orthorhombic Ti5Fe6Ga in Cmmm; ML-r2SCAN; predicted bandgap 0.0 eV